Machine-learning estimates, not calculations

Compound	Symmetry	Case	Theory	Remark	(2−/3−) triple acceptor level above the valence band [eV]
4H-carborundum	P6₃mc, no. 186	Au substituting for C paired with O substituting for Si	estimated HSE06	shallow levels aren't counted	3.11